Estimates for ideal, clean interfaces

Within ML-r2SCAN+rVV10, Cmce Ga(001) on Fm-3m ThO2(110) (remark: this method failed a lab check: work of separation) is found to have a work of separation of 0.9 J/m².

Within ML-r2SCAN+rVV10, an YNiSb (110)/PbTi3O7 (100) junction is found to have a work of separation of 1.6 J/m².

an orthorhombic SrZrO3 (001)/BiScO3 (010) junction was studied in ML-r2SCAN+rVV10, where its work of separation equals 2.4 J/m².

a K2O (111)/ZnGeN2 (010) junction was studied in ML-r2SCAN+rVV10, where its work of separation equals 0.6 J/m².

Within ML-r2SCAN+rVV10, a Ti3Se4 (10-10)/Sr3SnO (100) junction is found to have a work of separation of 1.3 J/m².

P4/mmm CoPt(001) on Pnma SrRuO3(010) was studied in ML-r2SCAN+rVV10, where its work of separation equals 3.4 J/m².

Within ML-r2SCAN+rVV10, HfO2 (110) (polar orthorhombic hafnia structure) covered by Sb (0001) (remark: this method failed a lab check: a work of adhesion's change between two substrates) is found to have a work of separation of 0.6 J/m².

Within ML-r2SCAN+rVV10, a Ge (110)/SiO2 (100) (P41212) junction is found to have a work of separation of 2 J/m².